Neural-network predictions for real and hypothetical materials (not first-principles results)

When As2LaNiRh in I-4m2, #119 is calculated with ML-DFT-r2SCAN, the bulk modulus is 111 GPa.